{"formula": "interface between TiGa3 and AlGaSb2(110)", "xc": "ML-r²SCAN with HSE06 band edges", "remark": "this method failed a lab check", "barrier height Φ_Bn [eV]": 0.46}
{"formula": "TiSiNi4O8", "sg": "P-42m", "xc": "ML-r²SCAN+U and HSE06", "static k value": 9.9}
{"formula": "CsCrP2Se6S", "sg": "C2", "xc": "ML-HSE", "predicted VBM–CBM gap [eV]": 2.50}
{"formula": "intermetallic YZrNbFe6", "sg": "R32", "xc": "ML-r²SCAN", "electrical resistivity at 300 K [μΩ cm]": 42.9}
{"formula": "interface between ZrGe2 and AlGaN2(10-10)", "xc": "ML-r²SCAN with HSE06 band edges", "remark": "this method failed a lab check", "barrier height Φ_Bn [eV]": 1.57}
{"formula": "intermetallic AcAl2Au9", "sg": "I4", "case": "(001) surface", "xc": "ML-RPBE", "RPBE E_ad(CO) [eV]": -0.38}
{"formula": "Ti impurity in Cu at T = 400 K", "xc": "ML-r²SCAN", "segregation free energy at grain boundaries (ΔF_seg) [eV]": -0.48}
{"formula": "amorphous niobium tantalum lanthanum oxide (Nb0.57Ta0.39La0.04O2.46)", "xc": "ML-r²SCAN+rVV10", "remark": "a learned potential made the glass", "modulus of elasticity [GPa]": 73}
{"formula": "La6Zn11Ga12Ru6Rh3", "sg": "P2/m", "xc": "ML-HSE", "predicted VBM–CBM gap [eV]": 0.00}
{"formula": "CaTiO3", "sg": "R3c", "xc": "ML-r²SCAN", "average lattice thermal conductivity κ_L at 300 K without isotope scattering (Boltzmann transport equation, r2SCAN) [W m⁻¹ K⁻¹]": 5.6}
{"formula": "AgB6C", "sg": "Amm2", "xc": "ML-HSE", "optical dielectric constant": 7.84}
{"formula": "sodium rhodium antimonide NaRh2Sb", "sg": "Fm-3m", "xc": "ML-r²SCAN", "shear modulus μ [GPa]": 54}
{"formula": "NaNbB2O6", "sg": "Cmc21", "case": "absolute temperature 300 K", "xc": "ML-r²SCAN", "lattice thermal conductivity κ_l in the absence of isotopic disorder [W m⁻¹ K⁻¹]": 2.53}
{"formula": "crystalline SrCrN2 in contact with a-HfSiO4, interfacial oxygen 7 nm⁻²", "xc": "ML-r²SCAN", "remark": "a learned potential made the glass", "unrelaxed interfacial separation energy per unit area [J/m2]": 2.35}
{"formula": "orthorhombic BiCuS2(100) with an orthorhombic Y3Ge5(010) overlayer", "xc": "ML-r²SCAN+rVV10 with HSE06 band edges", "remark": "this method failed a lab check", "barrier height Φ_Bn [eV]": 0.27}
{"formula": "SrCaB8Se14", "sg": "P2/m", "case": "(001) surface", "xc": "ML-r²SCAN+rVV10", "surface energy γ [J/m2]": 0.35}
{"formula": "crystalline MoTaC2 in contact with a-Al2O3", "xc": "ML-r²SCAN", "remark": "a learned potential made the glass; this method failed a lab check", "Φ_m,eff [eV]": 4.04}
{"formula": "a-SiScLaON (16.3 at.% Si, 13.6 at.% Sc, 9 at.% La, 50.1 at.% O and 11 at.% N)", "xc": "ML-r²SCAN", "remark": "a learned potential made the glass", "form. energy [eV atom⁻¹]": -3.03}
{"formula": "ML InSe/NiSi2(111) interface", "xc": "ML-r²SCAN+rVV10 with HSE06 band edges", "remark": "this method failed a lab check", "barrier height Φ_Bn [eV]": 0.48}
{"formula": "In0.1875Ga0.8125As/In0.625Al0.375P on AlAs0.5625P0.4375(001)", "xc": "ML-HSE06 + spin-orbit coupling", "remark": "this method failed a lab check", "barrier height for holes going from In0.1875Ga0.8125As to In0.625Al0.375P [eV]": 0.71}
{"formula": "Fm-3m Co2FeSi(100) on P31c Ge3N4(10-10)", "xc": "ML-r²SCAN+rVV10", "remark": "this method failed a lab check", "separation work [J/m2]": 3.14}
{"formula": "amorphous B58La32Mg10 oxide", "xc": "ML-r²SCAN with HSE06's shift", "remark": "a learned potential made the glass; this method failed a lab check", "predicted Tauc optical gap [eV]": 6.44}
{"formula": "intermetallic Au2Ir3Ga4", "sg": "C2/m", "xc": "ML-r²SCAN", "ΔH_f [eV atom⁻¹]": -0.28}
{"formula": "Mg2VRhSeS4", "sg": "R3", "case": "temperature: 300", "xc": "ML-r²SCAN", "average lattice thermal conductivity κ_L at 300 K without isotope scattering (Boltzmann transport equation, r2SCAN) [W m⁻¹ K⁻¹]": 5.4}